Surrogate-model predictions

Q: What does estimated HSE06 give for the gallium-nickel pair (Ga_{Zr}–Ni_{i}) in monoclinic zirconium(IV) oxide?
A: The E_b (energy cost of separating the pair) for Ga_{Zr}[-] + Ni_{i}[0] → (Ga_{Zr}–Ni_{i})[-] is 0.77 eV.

Q: What does ML-estimated HSE06 give for the copper-copper pair (Cu_{i}–Cu_{i}) in α-aluminum(III) oxide (space group R-3c, rhombohedral)?
A: The E_b (energy cost of separating the pair) for Fermi energy at the conduction band edge is 0.74 eV.

Task: estimate the estimated HSE06 result for the chlorine-chlorine pair (Cl_{C}–Cl_{Si}) in 4H-carborundum.
Answer: E_b (energy cost of separating the pair) for Cl_{C}[+] + Cl_{Si}[0] → (Cl_{C}–Cl_{Si})[+] 3.71 eV

Task: estimate the ML-predicted HSE06 result for the beryllium-nitrogen pair (Be_{Al}–N_{Al}) in wurtzite aluminium nitride.
Answer: E_b (energy cost of separating the pair) for Be_{Al}[0] + N_{Al}[2+] → (Be_{Al}–N_{Al})[2+] 0.71 eV